Approximate values from a learned model for real and hypothetical materials.

formula  method  remark  result
β-Al₁.₂₅In₀.₅Ga₀.₂₅O₃/β-Al₁.₅In₀.₂₅Ga₀.₂₅O₃ heterostructure, pseudomorphic on β-AlGaO₃(2̄01)  an ML model of a dielectric-dependent hybrid + spin-orbit coupling  this method failed a lab check  band offset VBM(β-Al₁.₂₅In₀.₅Ga₀.₂₅O₃) − VBM(β-Al₁.₅In₀.₂₅Ga₀.₂₅O₃) 0.33 eV
SrSn0.75Ge0.25O3/LaAlO3 on K0.5Ag0.5Ta0.75Sb0.25O3(001)  an ML model of a dielectric-dependent hybrid + spin-orbit coupling  this method failed a lab check  band offset VBM(SrSn₀.₇₅Ge₀.₂₅O₃) − VBM(LaAlO₃) -0.57 eV
K₀.₅Ag₀.₅Nb₀.₇₅Sb₀.₂₅O₃/KTaO₃ heterostructure, pseudomorphic on SrTiO₃(001)  an ML model of a dielectric-dependent hybrid + spin-orbit coupling  this method failed a lab check  band offset VBM(K₀.₅Ag₀.₅Nb₀.₇₅Sb₀.₂₅O₃) − VBM(KTaO₃) 0.45 eV
BiYO₃/BiScO₃ heterostructure, pseudomorphic on LaScO₃(001)  an ML model of a dielectric-dependent hybrid + spin-orbit coupling  this method failed a lab check  band offset VBM(BiYO₃) − VBM(BiScO₃) 0.26 eV
β-(In₀.₂₅Ga₀.₇₅)₂O₃/β-(Al₀.₃₇₅Ga₀.₆₂₅)₂O₃ heterostructure, pseudomorphic on β-Al₀.₇₅Ga₁.₂₅O₃(001)  an ML model of a dielectric-dependent hybrid + spin-orbit coupling  this method failed a lab check  band offset VBM(β-In₀.₅Ga₁.₅O₃) − VBM(β-Al₀.₇₅Ga₁.₂₅O₃) 0.27 eV
LaScO3/Sr0.5Pb0.5SnO3 on KNbO3(001)  an ML model of a dielectric-dependent hybrid + spin-orbit coupling  this method failed a lab check  band offset VBM(LaScO₃) − VBM(Sr₀.₅Pb₀.₅SnO₃) -0.47 eV
β-Al1.25Ga0.75O3/β-Al1.5Ga0.5O3 on β-Al0.25In0.5Ga1.25O3(001)  an ML model of a dielectric-dependent hybrid + spin-orbit coupling  this method failed a lab check  band offset VBM(β-Al₁.₂₅Ga₀.₇₅O₃) − VBM(β-Al₁.₅Ga₀.₅O₃) 0.11 eV
La₀.₅Bi₀.₅ScO₃/K₀.₅Ag₀.₅NbO₃ heterostructure, pseudomorphic on Ba₀.₅Ca₀.₅TiO₃(001)  an ML model of a dielectric-dependent hybrid + spin-orbit coupling  this method failed a lab check  band offset VBM(La₀.₅Bi₀.₅ScO₃) − VBM(K₀.₅Ag₀.₅NbO₃) 0.60 eV
Sr0.5Pb0.5Zr0.75Hf0.25O3/Ba0.5Pb0.5Sn0.25Ti0.75O3 on SrZr0.25Ti0.75O3(001)  an ML model of a dielectric-dependent hybrid + spin-orbit coupling  this method failed a lab check  band offset VBM(Sr₀.₅Pb₀.₅Zr₀.₇₅Hf₀.₂₅O₃) − VBM(Ba₀.₅Pb₀.₅Sn₀.₂₅Ti₀.₇₅O₃) 0.32 eV
SrTiO₃/AgTa₀.₅Sb₀.₅O₃ heterostructure, pseudomorphic on CaTiO₃(001)  an ML model of a dielectric-dependent hybrid + spin-orbit coupling  this method failed a lab check  band offset VBM(SrTiO₃) − VBM(AgTa₀.₅Sb₀.₅O₃) -0.24 eV
β-Al₀.₇₅In₀.₂₅GaO₃/β-Al₁.₂₅In₀.₅Ga₀.₂₅O₃ heterostructure, pseudomorphic on β-Al₀.₅In₀.₂₅Ga₁.₂₅O₃(010)  an ML model of a dielectric-dependent hybrid + spin-orbit coupling  this method failed a lab check  band offset VBM(β-Al₀.₇₅In₀.₂₅GaO₃) − VBM(β-Al₁.₂₅In₀.₅Ga₀.₂₅O₃) 0.17 eV
Ca₀.₅Pb₀.₅GeO₃/K₀.₅Na₀.₅TaO₃ heterostructure, pseudomorphic on KTaO₃(001)  an ML model of a dielectric-dependent hybrid + spin-orbit coupling  this method failed a lab check  band offset VBM(Ca₀.₅Pb₀.₅GeO₃) − VBM(K₀.₅Na₀.₅TaO₃) 1.02 eV